Machine-learning estimates, not calculations

When P213 CoSi(100) on P42/mnm CrO2(101) is calculated with estimated r2SCAN+rVV10, the work of separation (WoS) is 2.22 J/m2. We ran estimated r2SCAN+rVV10 on NiAl(110) (Pm-3m) on SiSe2(100) (Ibam) (remark: this method failed a lab check: work of separation) and found that its work of separation (WoS) is 0.28 J/m2. When CoGe2(110) (Cmce) on IrGe(001) (Pnma) is calculated with estimated r2SCAN+rVV10, the work of separation (WoS) is 2.71 J/m2. We ran estimated r2SCAN+rVV10 on K2Se(111) (Fm-3m) on Mg2Sn(110) (Fm-3m) and found that its work of separation (WoS) is 0.4 J/m2. When NiAl(110) in contact with YAlO3(001) (orthorhombic perovskite structure) is calculated with estimated r2SCAN+rVV10 (remark: this method failed a lab check: a work of adhesion's change between two substrates), the interfacial cleavage energy is 1.71 J/m2. We ran estimated r2SCAN+rVV10 on Al(001) in contact with NaCl(001) (rock salt structure) (remark: this method failed a lab check: a work of adhesion's change between two substrates) and found that its interfacial cleavage energy is 0.27 J/m2. When In(101) in contact with Al-terminated Ti2AlC(0001) (211 MAX structure) is calculated with estimated r2SCAN+rVV10 (remark: this method has passed no lab check, and failed one on pairs that react), the interfacial cleavage energy is 1.41 J/m2. We ran estimated r2SCAN+rVV10 on ScNi2(100) (Fd-3m) on W(100) (Im-3m) and found that its work of separation (WoS) is 4.94 J/m2. When In(110) (I4/mmm) on NbGe2(10-11) (P6_222) is calculated with estimated r2SCAN+rVV10, the work of separation (WoS) is 1.66 J/m2. When Cr3C2(001) (Pnma) on CuI(100) (F-43m) is calculated with estimated r2SCAN+rVV10 (remark: this method failed a lab check: work of separation), the work of separation (WoS) is 1.14 J/m2. When I41/amd MoB(001) on Im-3m Cr(100) is calculated with estimated r2SCAN+rVV10, the work of separation (WoS) is 4.17 J/m2. We ran estimated r2SCAN+rVV10 on TiSi(001) (Pnma) on CdS(11-20) (P6_3mc) (remark: this method failed a lab check: work of separation) and found that its work of separation (WoS) is 1.16 J/m2. When I4/mcm Ta2B(101) on I4/mmm MoSi2(110) is calculated with estimated r2SCAN+rVV10, the work of separation (WoS) is 4.28 J/m2. We ran estimated r2SCAN+rVV10 on I4/mmm TiH2(112) on Fm-3m ZrN(100) and found that its work of separation (WoS) is 1.84 J/m2. We ran estimated r2SCAN+rVV10 on Ag(100) (Fm-3m) on KDyS2(10-14) (R-3m) (remark: this method failed a lab check: work of separation) and found that its work of separation (WoS) is 0.84 J/m2. We ran estimated r2SCAN+rVV10 on TaTe2(20-1) (C2/m) on Re(0001) (P6_3/mmc) and found that its work of separation (WoS) is 1.6 J/m2.